Output of a DFT surrogate for known or invented materials.

## ZnO–WO$_3$–Ga$_2$O$_3$ glass (84.4 mol% ZnO, 11.5 mol% WO$_3$, 4.2 mol% Ga$_2$O$_3$)
ML-r²SCAN+rVV10 results
remark: a learned potential made the glass
density ρ: 5.89 g/cc